Estimates for ideal, clean interfaces

Nb(110)/Mo(110) stack | surrogate r2SCAN+rVV10 | work of separation (WoS) 5.2 J/m^2
Fd-3m YNi2(111) on P41212 SiO2(101) | surrogate r2SCAN+rVV10 (remark: this method failed a lab check: work of separation) | work of separation (WoS) 3.5 J/m^2